Formula, Symmetry, Case, Theory, Remark, Result
Ni3Cu5FeGaIn12, No. 132, "iron–gallium anti-site defect pair, charge: 0", ML-DFT (r2SCAN), -, formation energy of a pair of neighbouring anti-site defects 0.31 eV
Ba3Sr3Au4, Amm2, -, ML-DFT (r2SCAN), -, shear elastic modulus 11.5 GPa
"AlAs0.1875Sb0.8125/InAs0.375P0.1875Sb0.4375 heterojunction, pseudomorphic on GaSb(001)", -, -, ML-HSE06+SOC, this method failed a lab check, Ev(AlAs0.1875Sb0.8125) - Ev(InAs0.375P0.1875Sb0.4375) -0.27 eV
"Sc5Si3 on Si(110), with segregated C", -, -, ML-DFT (r2SCAN), -, interface energy 0.59 J m-2
face-centered cubic metallic silver, -, oxygen dissolved at low concentration, ML-DFT (r2SCAN), -, impurity solution energy relative to its pure element 0.31 eV
"crystalline MoAlN2/amorphous HfO2 interface, with 4.5 O/nm² at the interface", -, -, ML-DFT (r2SCAN), a learned potential made the glass; this method failed a lab check, gate electrode EWF 4.69 eV
amorphous Si52Al27Ca11P10 oxynitride with 16% N, -, -, ML-r2SCAN+rVV10, a learned potential made the glass, gravimetric density 2.67 g cm⁻³
"P42/mnm MgF2(110) on P-3m1 BaMg2Sb2(0001), fit 2", -, -, ML-r2SCAN+rVV10, this method failed a lab check, work per unit area to separate the interface into two free surfaces 0.54 J m-2
LuYO4, No. 8, tungsten at the oxygen position, ML-hybrid DFT (HSE06), further charges may be stable, E(0/1−) - E_VBM 3.97 eV
BiCaSiS4, No. 126, "silicon vacancy, at the allowed chemical potentials that minimize its formation energy", ML-r2SCAN+rVV10 with HSE06 band edges, further charges may be stable, formation energy with the Fermi level at midgap 1.81 eV
Li6CuB4O10, P-1, -, ML-DFT (r2SCAN), -, formation energy from the elements -2.33 eV/atom
"amorphous SiO2/HfO2 with a mixed-oxide dipole layer (75% Ba, 25% Ge)", -, -, ML-DFT (r2SCAN), a learned potential made the glass; this method failed a lab check; the HfO2 is largely crystalline, change in threshold voltage -1.127 V
TaIn2O5, No. 115, -, ML-DFT (r2SCAN), -, bulk elastic modulus 153 GPa
Sr2AsBr, R-3m, -, ML-hybrid DFT (HSE06), -, predicted band gap 2.04 eV
"Mg0.0625Zn0.9375O/Al0.375Ga0.625N heterojunction, pseudomorphic on Al0.375Ga0.625N(10−10)", -, -, ML-HSE06+SOC, this method failed a lab check, Ev(Mg0.0625Zn0.9375O) - Ev(Al0.375Ga0.625N) 0.35 eV
interface between ScZn12 and GaAs(110), -, -, ML-DFT (r2SCAN), -, interface energy 0.68 J m-2
(110) Zn2Ag10Sr surface, No. 69, -, ML-DFT (r2SCAN), -, electron work function 3.82 eV
In0.0625Al0.1875Ga0.75As/GaAs on GaAs(001), -, -, ML-HSE06+SOC, this method failed a lab check, Ec(GaAs) - Ec(In0.0625Al0.1875Ga0.75As) -0.07 eV
Al3Sc(111) on SrVO3(110) (cubic perovskite structure), -, -, ML-r2SCAN+rVV10, this method failed a lab check, reversible work per unit area to separate the interface into two free surfaces 1.60 J m-2
Rh5Bi6GaLa2Sr4, No. 160, -, ML-DFT (r2SCAN), -, bulk elastic modulus 64 GPa
ordered LiAlSe0.5S1.5, No. 5, -, ML-r2SCAN+rVV10, -, shear elastic modulus 22.7 GPa
Sn2CS2, No. 164, -, ML-r2SCAN+rVV10, -, predicted band gap 0.00 eV
K3Na3H2S4, Pm, -, ML-r2SCAN+rVV10, -, bulk elastic modulus 21.4 GPa
Ni2Rh6Nb, No. 12, -, ML-DFT (r2SCAN), -, Drude plasma energy ħΩ_p 3.89 eV
TlInTeSe, Fd-3m, (100) surface, ML-DFT (r2SCAN), -, valence band maximum below the vacuum level 4.85 eV
amorphous B68Al25In7 oxide, -, -, ML-r2SCAN+rVV10, a learned potential made the glass, formation energy relative to the pure elements -2.63 eV/atom
Pa2Li8S9, No. 2, tungsten at the protactinium position, ML-hybrid DFT (HSE06), further charges may be stable, E(1+/0) - E_VBM 1.66 eV
(10-14) RhFeBa3O6 surface, No. 167, from the bulk band edges, ML-r2SCAN+U, -, valence band maximum below the vacuum level 3.30 eV
In2LaCa, No. 225, -, ML-DFT (r2SCAN), -, Drude plasma energy ħΩ_p 4.57 eV
"GaAs/Cd0.5625Mg0.4375S heterojunction, pseudomorphic on GaAs(001)", -, -, ML-HSE06+SOC, this method failed a lab check, Ec(Cd0.5625Mg0.4375S) - Ec(GaAs) -0.17 eV
MgGa2O4 (magnesium gallium oxide), No. 227, "(310) slab, from the bulk band edges", ML-r2SCAN+U, -, valence band maximum below the vacuum level 7.15 eV
TiC(100)/1L GeSe junction, -, -, ML-r2SCAN+rVV10, -, energy per unit area to separate the interface into unrelaxed slabs 0.90 J m-2